A fitted model's guesses for real and hypothetical materials (not first-principles results):

C$_6$H$_6$LaNO$_8$S in P$\bar{1}$ by ML-r2SCAN+rVV10 → valence-band hole effective mass 10.1 mₑ
Cr(110) on NaCl(110) (rock salt structure) by ML-r2SCAN+rVV10 with HSE06 band edges → φ$_{Bn}$ 1.68 eV
Ca$_2$La$_2$Y$_4$Zn$_{14}$In in P4/mmm by ML-r2SCAN → bare plasma frequency ω$_{pl}$ 3.20 eV
CaTi$_3$Al$_4$Pt$_6$Au$_9$ in P$\bar{1}$ by ML-r2SCAN → shear modulus μ 44.4 GPa